Machine-learning estimates, not calculations

According to surrogate r2SCAN+rVV10, a GaAs (110)/AlN (11-20) stack has an interfacial work of separation of 1 J/m2.
According to surrogate r2SCAN+rVV10, a SrZrN₂ (10-14)/cubic LaAlO₃ (100) stack has an interfacial work of separation of 1.2 J/m2.